Output of a DFT surrogate for possibly hypothetical materials (not calculations)

We ran ML-r²SCAN on orthorhombic Te4RuW7I8 (space group #63) and found that its CBM effective mass is 1.7 m0.
We ran ML-r²SCAN on tetragonal PrCu2O4 (space group #88) and found that its CBM effective mass is 1.6 m0.
When monoclinic Ca2RhSe3F7 (space group #14) is calculated with ML-r²SCAN, the CBM effective mass is 2.0 m0.
When rhombohedral Na8OBr3Cl3 (space group #166) is calculated with ML-r²SCAN, the CBM effective mass is 0.4 m0.
When orthorhombic Ba2BiAlTe5 (space group #36) is calculated with ML-r2SCAN+rVV10, the CBM effective mass is 0.4 m0.
When orthorhombic Cs2As2Se6 (space group #71) is calculated with ML-r2SCAN+rVV10, the CBM effective mass is 0.6 m0.
We ran ML-r2SCAN+rVV10 on BaPdThSe3 (space group Cmcm) and found that its CBM effective mass is 1.1 m0.
We ran ML-r2SCAN+U on Sr6Ni5O15 (space group R32) and found that its CBM effective mass is 7 m0.
When rhombohedral Mg3Ni3PbC4O16 (space group #148) is calculated with ML-r²SCAN, the CBM effective mass is 4 m0.
When monoclinic Mo3H7BrFN (space group #14) is calculated with ML-r2SCAN+rVV10, the CBM effective mass is 4 m0.
When monoclinic BaSr2VSbCl12 (space group #12) is calculated with ML-r2SCAN+U, the CBM effective mass is 13 m0.
When orthorhombic CuSO2(RuO3) (space group #19) is calculated with ML-r²SCAN, the CBM effective mass is 6 m0.
We ran ML-r2SCAN+U on monoclinic KNi2CoO6 (space group #14) and found that its CBM effective mass is 5 m0.
We ran ML-r²SCAN on trigonal PbFePaO6 (space group #149) and found that its CBM effective mass is 0.8 m0.
We ran ML-r²SCAN on monoclinic HgPaF7 (space group #11) and found that its CBM effective mass is 4 m0.
When monoclinic Sc2Si4O11 (space group #14) is calculated with ML-r2SCAN+U, the CBM effective mass is 12 m0.
When orthorhombic Gd2Sn2Te2O11 (space group #19) is calculated with ML-r²SCAN, the CBM effective mass is 1.2 m0.
When cubic Cd2RaIrO6 (space group #225) is calculated with ML-r²SCAN, the CBM effective mass is 2.0 m0.
When monoclinic CsMn2Br3·2H2O (space group #15) is calculated with ML-r²SCAN, the CBM effective mass is 0.9 m0.
When monoclinic WSeO4 (space group #15) is calculated with ML-r2SCAN+rVV10, the CBM effective mass is 1.0 m0.
We ran ML-r²SCAN on tetragonal ZrRuCNO8 (space group #84) and found that its CBM effective mass is 7 m0.
We ran ML-r2SCAN+rVV10 on triclinic C10H9ClO4Te (space group #2) and found that its CBM effective mass is 4 m0.
When cubic HfVIrAl (space group #216) is calculated with ML-r²SCAN, the CBM effective mass is 0.9 m0.
When CsBaCaH3S (space group P4/nmm) is calculated with ML-r²SCAN, the CBM effective mass is 0.6 m0.
We ran ML-r2SCAN+rVV10 on hexagonal CuAl2SbO6 (space group #193) and found that its CBM effective mass is 0.5 m0.
We ran ML-HSE06 with spin-orbit coupling where it matters, over all directions on rhombohedral LaK3S3 (space group #148) (carriers: electrons) and found that its CBM effective mass is 1.0 m0.
We ran ML-r2SCAN+rVV10 on tetragonal H27C27N5O9 (space group #111) and found that its CBM effective mass is 11 m0.
We ran ML-r²SCAN on triclinic BaHf2Ta8O25 (space group #1) and found that its CBM effective mass is 1.9 m0.
We ran ML-r2SCAN+rVV10 on ZnCa2Se3 (space group P-3m1) and found that its CBM effective mass is 0.3 m0.
When CaMgCoF6 (space group Pba2) is calculated with ML-r2SCAN+U, the CBM effective mass is 48 m0.
When rhombohedral K2TlBiI6 (space group #146) is calculated with ML-r2SCAN+rVV10, the CBM effective mass is 0.8 m0.
When orthorhombic K2ZnPb (space group #63) is calculated with ML-r²SCAN, the CBM effective mass is 0.5 m0.